Predictions of a model fitted to DFT.

| Formula | Space group | Case | Theory | Remark | Result |
|---|---|---|---|---|---|
| BaFeSi3O9 | Cc | - | ML-r2SCAN+U+rVV10 | - | average electron effective mass 9 m_0 |
| NbIrAuZn | #99 | - | ML-r2SCAN | - | estimated energy gap 0.0 eV |
| Mn2SiTe3 | #9 | - | ML-r2SCANh | - | electronic contribution to the dielectric constant 8 |
| Mn24TaB7As32 | #1 | - | ML-HSE06 | - | estimated energy gap 0.0 eV |
| magnesium germanium diphosphide | #122 | point defect Sn_Ge, at the allowed chemical potentials that minimize its formation energy | ML-r2SCAN with HSE06 band edges | further charges may be stable | defect formation energy at mid-gap 0.2 eV |
| Ba2NI | R-3m | - | ML-r2SCAN+rVV10 | - | B_0 40 GPa |
| Ta16.1Si13.7Mg1.2O68.9 glass | - | - | ML-r2SCAN | a learned potential made the glass | estimated bandgap energy with band tails included 3.8 eV |
| NbFe | #1 | Nb/Fe site exchange, charge: 0 | ML-r2SCAN | - | formation energy of a pair of neighbouring anti-site defects 0.7 eV |
| GeSiTeS glass (atomic ratio Ge:Si:Te:S = 33:22:29:16) | - | - | ML-r2SCAN+rVV10 | a learned potential made the glass | ΔE_f 0.0 eV per atom |
| Hf5V4Ni2P7 | Pmm2 | neutral V vacancy, V-rich | ML-PBEsol | - | E_f 1.6 eV |
| (001) La4Pd5Pt2 surface | #10 | - | ML-r2SCAN | - | γ_surf 1.1 J m⁻² |
| Cu3Au(111)/orthorhombic perovskite-structured CaTiO3(100) interface | - | - | ML-r2SCAN+rVV10 | this method failed a lab check | work of separation W_sep 0.9 J m⁻² |
| Nb4MoSi3 | I4/mcm | - | ML-r2SCAN | - | estimated energy gap 0.0 eV |
| Cu(111)/cubic perovskite-structured SrMoO3(110) interface | - | - | ML-r2SCAN+rVV10 | this method failed a lab check | work of separation W_sep 1.5 J m⁻² |
| Pd(001)/TiO2(100) (rutile type) interface | - | - | ML-r2SCAN+rVV10 with HSE06 band edges | - | n-type Schottky barrier height 0.5 eV |
| Cs4PIrS2O12 | #62 | - | ML-r2SCAN | - | B_0 28 GPa |
| ordered GaSb0.75As0.25 | #215 | point defect As_Ga | ML-HSE06 | further charges may be stable | (0/+1) defect level above the top of the valence band 0.4 eV |
| KNbO3/Ba0.5Sr0.5TiO3 grown on PbSnO3(001) | - | - | an ML model of a dielectric-dependent hybrid + SOC | this method failed a lab check | CBO (Ba0.5Sr0.5TiO3 − KNbO3) 0.4 eV |
| (100) La2Sm3Nb5Si3As2 surface | #139 | - | ML-r2SCAN | - | work function φ 3.5 eV |
| Sr4HfSi4O14·5H2O | #1 | - | ML-r2SCAN+rVV10 | - | formation energy -2.5 eV per atom |
| crystalline ScTa on amorphous Al2O3 | - | - | ML-r2SCAN | a learned potential made the glass; this method failed a lab check | WF_eff 3.5 eV |
| Tm2ScCoO6 | P21/c | - | ML-r2SCAN+U | - | average electron effective mass 2.2 m_0 |
| Eu2Sr2Mg3 | R-3m | - | ML-r2SCAN | - | intraband plasma frequency 2.3 eV |
| Ti2NiIrCu2Ga2 | #115 | - | ML-r2SCAN | - | estimated energy gap 0.0 eV |
| Pna21 ZnCl2(010) on P63/m Ca5P3O12F(10-11) | - | - | ML-r2SCAN+rVV10 with HSE06 band edges | - | VBO (ZnCl2 − Ca5P3O12F) -0.1 eV |
| P-6m2 MoP(0001) on Pnma GeS(100) | - | - | ML-r2SCAN+rVV10 with HSE06 band edges | this method failed a lab check | n-type Schottky barrier height 0.6 eV |
| Nb0.8Sc0.2O2.3 in contact with SiGe | - | - | ML-r2SCAN with hybrid band edges, after melting in r2SCAN | this method failed a lab check | CBO (Nb0.8Sc0.2O2.3 − SiGe) 0.6 eV |
| SnSe(100) (Pnma) on a cubic C(110) substrate, fit 2 | - | - | ML-r2SCAN+rVV10 with HSE06 band edges | - | VBO (SnSe − C) 0.7 eV |
| (111) LiMgSb surface | #216 | - | ML-r2SCAN+rVV10 | - | γ_surf 0.6 J m⁻² |
| NaY2Ag3Te5 | Cmcm | - | ML-HSE06 | - | estimated energy gap 1.6 eV |
| NbIn3O4 | #2 | - | ML-r2SCAN | - | formation energy -1.8 eV per atom |
| HfO2–CdTi interface | - | - | ML-r2SCAN | a learned potential made the glass | ideal work of separation with unrelaxed surfaces 2.1 J m⁻² |